At the ML-GW (G₀W₀@r2SCAN) level, triclinic Cu2ZnGeTe4 (space group P-1, triclinic) shows a predicted E_gap of 0.4 eV. At the ML-HSEsol level, monoclinic BaMg11Zn12Se24 (space group Pm, monoclinic) shows a predicted E_gap of 2.8 eV. At the ML-DFT-HSE06 level, triclinic Ni6Mo2Sb2O17 (space group P-1, triclinic) shows a predicted E_gap of 3.3 eV. According to ML-DFT-HSE06, trigonal InGa35N36 (space group P3m1, trigonal) has a predicted E_gap of 3.1 eV.